Estimates, from a fitted model

# ML-estimated band gap E_g [eV]; ML-estimated static relative permittivity; ML-estimated atomic volume Ω [Å³ per atom]
Al0.7In0.3As0.75Sb0.25, 1.58 12.2 26
Pd0.75Zn0.25Eu3S2Cl4, 2.01 9.1 25
Sr2Mg7Bi6, 0.13 20.3 30
barium strontium tungsten oxide (Ba0.8Sr0.2WO4) (space group I4_1/a, No. 88), 4.96 8.9 16.2
Cs3In3Ge7Te20, 0.98 13.6 36
KAl0.5Te1.5O6, 2.68 9.5 13.8
Zn2Pr2SiO7 (space group P-42_1m, No. 113), 4.65 14.1 13.0
PbV2SeO8, 2.47 29.6 13.5
InP0.96Sb0.04 (space group F-43m, No. 216), 1.26 13.0 26
zinc calcium nitride (Zn2.95Ca0.05N2), 1.40 16.3 11.7
ruthenium iridium selenide (Ru0.86Ir0.14Se2), 0.76 20.3 17.6
FeBrO (space group Pmmn, No. 59), 2.24 10.4 18.3
Li5(PO4)S, 6.02 7.3 11.1
SrGa2S4, 3.98 9.1 24
Ba2MgB2S6, 3.62 9.5 23
Li2SrGeSe4, 2.54 11.2 24
Y3NS2.25O0.75, 2.73 15.1 19.6
Ba4Sb2.85Bi0.15S8Br, 1.93 19.3 29
TlSi4O8, 5.77 7.0 14.0
cadmium zinc gallium selenide (Cd0.96Zn0.04Ga2Se4), 2.39 9.9 25
molybdenum tungsten selenide (Mo0.05W0.95Se2), 1.58 12.6 20
Na0.96Ge1.4Rh0.6O4, 2.51 8.0 12.0
ScHO, 4.12 14.1 10.3
Y0.1In0.9H3C2O5, 4.14 5.9 11.1